Machine-learning estimates, not calculations

With ML-estimated HSE06 hybrid DFT, we obtain for a Na–Fe defect pair (Na_Zn–Fe_Zn) in zincblende zinc sulphide a binding energy (positive if they attract) (Fermi level at the valence band's top) of 0.63 eV.

Calculations on a vacancy–Ga defect pair (V_N–Ga_O) in Si2N2O (disilicon dinitride oxide) [Cmc21, orthorhombic] with ML-predicted HSE06 hybrid DFT yield a binding energy (positive if they attract) (between neutral defects) of 2.68 eV.